Estimates, from a fitted model

The ML-estimated bulk modulus K of GaAgBr<sub>4</sub>, for what it's worth, is 22 GPa.